Estimated by a model fitted to DFT

Task: estimate the estimated r²SCAN+rVV10 result for fcc Pb (100) on top of hexagonal AlB2 (0001).
Answer: ideal work of separation 1.2 J m-2

Q: What does estimated r²SCAN+rVV10 give for cubic ScB12 (111) on top of body-centered tetragonal In (101)?
A: The ideal work of separation is 1.6 J m-2.